# Learned estimates of DFT results for real and hypothetical materials (not simulated directly)

HfNb(PO4)3 [#161] by ML-r2SCAN meta-GGA → hydrostatic d coefficient magnitude 0.59 pC/N
Sc2Te3 [Cc] by ML-r²SCAN+rVV10 and r²SCAN → hydrostatic d coefficient magnitude 3.87 pC/N
ZrGeTe3Se [#36] by ML-r²SCAN+rVV10 and r²SCAN → hydrostatic d coefficient magnitude 6.60 pC/N
ZrNb(PO4)3 [#161] by ML-r2SCAN meta-GGA → hydrostatic d coefficient magnitude 0.64 pC/N
C3H4CsN7O [#4] by ML-r²SCAN+rVV10 and r²SCAN → hydrostatic d coefficient magnitude 1.23 pC/N
Ba3C3Te [#187] by ML-r2SCAN meta-GGA → hydrostatic d coefficient magnitude 0.61 pC/N
MgNb2O4 [#9] by ML-r2SCAN meta-GGA → hydrostatic d coefficient magnitude 1.60 pC/N
HgGaAlSe4 [I-4] by ML-r2SCAN meta-GGA → hydrostatic d coefficient magnitude 0.02 pC/N
SAs [#82] by ML-r²SCAN+rVV10 and r²SCAN → hydrostatic d coefficient magnitude 2.90 pC/N
Na3BeAlPd2O8 [#18] by ML-r2SCAN meta-GGA → hydrostatic d coefficient magnitude 0.00 pC/N
Ga5O7(OH) [#186] by ML-r²SCAN and HSE06 → hydrostatic d coefficient magnitude 1.00 pC/N
WMoS8 [P1] by ML-r²SCAN+rVV10 and r²SCAN → hydrostatic d coefficient magnitude 1.20 pC/N
ordered GaAs0.75P0.25 [#215] by ML-r²SCAN+rVV10 and r²SCAN → hydrostatic d coefficient magnitude 0.00 pC/N
ScIn(PO4)2 [#119] by ML-r2SCAN meta-GGA → hydrostatic d coefficient magnitude 0.04 pC/N
HgAl2O4 [#82] by ML-r2SCAN meta-GGA → hydrostatic d coefficient magnitude 0.12 pC/N
Ca2ZnGe2OS6 [#156] by ML-r2SCAN meta-GGA → hydrostatic d coefficient magnitude 5.29 pC/N
Na6HgSe4 [#186] by ML-r²SCAN+rVV10 and r²SCAN → hydrostatic d coefficient magnitude 4.75 pC/N
Na2CoGeO4 [#31] by ML-r²SCAN+U and HSE06 → hydrostatic d coefficient magnitude 4.12 pC/N
CaSiAg2Te2S2 [#115] by ML-r2SCAN meta-GGA → hydrostatic d coefficient magnitude 1.40 pC/N
HfGeTe3Se [Cmc21] by ML-r²SCAN+rVV10 and r²SCAN → hydrostatic d coefficient magnitude 6.39 pC/N
wurtz-stannite Ag2CdSiS4 by ML-r2SCAN meta-GGA → hydrostatic d coefficient magnitude 0.61 pC/N
BaZn(BO3)F [#8] by ML-r2SCAN meta-GGA → hydrostatic d coefficient magnitude 1.61 pC/N
Y2TaO5 [#160] by ML-r2SCAN meta-GGA → hydrostatic d coefficient magnitude 2.77 pC/N
In7S10 [#155] by ML-r²SCAN+rVV10 and r²SCAN → hydrostatic d coefficient magnitude 0.41 pC/N
TaBi9RhO16 [#42] by ML-r2SCAN meta-GGA → hydrostatic d coefficient magnitude 17.51 pC/N
cesium dihydrogen phosphate [#43] by ML-r2SCAN meta-GGA → hydrostatic d coefficient magnitude 0.94 pC/N
BiDyO3 [#33] by ML-r2SCAN meta-GGA → hydrostatic d coefficient magnitude 21.61 pC/N
TcMoS4 [#187] by ML-r²SCAN+rVV10 and r²SCAN → hydrostatic d coefficient magnitude 0.14 pC/N
AgMg2GaO4 [I-42m] by ML-r2SCAN meta-GGA → hydrostatic d coefficient magnitude 0.00 pC/N
BaHgGeSe4 [Ama2] by ML-r²SCAN+rVV10 and r²SCAN → hydrostatic d coefficient magnitude 1.32 pC/N
RaSr2HfGe5O15 [#5] by ML-r2SCAN meta-GGA → hydrostatic d coefficient magnitude 2.19 pC/N
Ca5In4Se4S7 [#44] by ML-r²SCAN+rVV10 and r²SCAN → hydrostatic d coefficient magnitude 1.70 pC/N